ML-r2SCAN predicts that the (413) surface of Y9Bi7O16Se8 (space group Amm2) has a surface energy per unit area of 0.79 J m⁻².

ML-r2SCAN predicts that the (010) Hf3Pt2CuIn2Sb surface (space group Amm2) has a surface energy per unit area of 1.36 J m⁻².

ML-r²SCAN+rVV10 predicts that the (10-10) Sc4As3Se surface (space group R-3m) has a surface energy per unit area of 1.30 J m⁻².

ML-r2SCAN predicts that the (001) ScTiSb surface (space group I4/mmm) has a surface energy per unit area of 0.86 J m⁻².

ML-r²SCAN+rVV10 gives the (0001) Rb3ScV2O8 surface (space group P-3m1) a surface energy per unit area of 0.47 J m⁻².

ML-r2SCAN predicts that the (001) P3O7 surface (space group C2) has a surface energy per unit area of 0.33 J m⁻².

ML-r²SCAN+rVV10 predicts that the (010) InAl7N8 surface (space group Cm) has a surface energy per unit area of 2.48 J m⁻².

ML-r2SCAN gives the (110) surface of TiSn53 (space group F-43m) a surface energy per unit area of 0.71 J m⁻².

ML-r2SCAN gives the (100) Ca2Cd(BSe3)2 surface (space group Ccce) a surface energy per unit area of 0.25 J m⁻².

ML-r2SCAN gives the (11-24) surface of HSc4S3 (space group P63/mmc) a surface energy per unit area of 1.07 J m⁻².

ML-r2SCAN gives the (103) Zr3Ag4 surface (space group I4/mmm) a surface energy per unit area of 1.64 J m⁻².

ML-r²SCAN+rVV10 predicts that the (100) K4Nb4O13 surface (space group F-43m) has a surface energy per unit area of 0.75 J m⁻².